{"formula": "Ti2Te2MoWO16", "sg": "C2221", "xc": "ML-r2SCAN", "predicted band gap Eg [eV]": 1.97}